crystal & symmetry & system & method & remark & result \\
\hline
Ru$_{3}$SnCu$_{3}$CaO$_{12}$(0001) & #148 & - & ML-DFT (r2SCAN) & - & surface formation energy 1.35 J/m² \\
Mg2PbO3 & P63/mcm & - & ML-DFT (r2SCAN) & - & effective mass of a hole (m*$_{h}$) 0.87 m₀ \\
XeBr2 & Pc & - & ML-r2SCAN+rVV10 & without LO-TO splitting & maximum zone-center phonon frequency (no LO-TO splitting) 224 1/cm \\
Dy2O3 & P-3m1 & Co on Dy's site & ML-r2SCAN with HSE06 band edges & further charges may be stable; 4f levels left out & (0/-) acceptor level above the valence band 2.18 eV \\